An antimony-on-bismuth antisite in BiGaKSb$_3$ [Pnma] was studied in ML-hybrid DFT (HSE06) (remark: further charges may be stable), where its charge-state transition level (+/0) referenced to the VBM equals 0.01 eV. A manganese atom occupying an indium lattice site in InNa$_3$Se$_6$Tm$_2$ [C2/m] was studied in ML-hybrid DFT (HSE06) (remark: further charges may be stable; 4f levels left out), where its charge-state transition level (+/0) referenced to the VBM equals 0.26 eV.